Machine-learning estimates for known or invented materials:

Calculations on the GaAs$_{0.75}$Sb$_{0.25}$/MgTe heterojunction on a (001) GaSb substrate with ML-HSE06 + SOC (remark: this method failed a lab check) yield a conduction band offset E$_{c}$(second layer) − E$_{c}$(first layer) of 1.50 eV.
Calculations on Ba2FeO3 (Immm) with ML-r2SCAN+U (remark: without LO-TO splitting) yield a highest phonon wavenumber at q = 0 (without LO–TO splitting) of 485 cm^-1.